{"formula": "titanium indium germanide TiIn₂Ge", "sg": "P2₁/c", "xc": "ML-r²SCAN+rVV10", "bulk elastic modulus [GPa]": 76}
{"formula": "Ge14H28Cd2O20", "sg": "P-1", "xc": "ML-r²SCAN+rVV10", "bulk elastic modulus [GPa]": 16.6}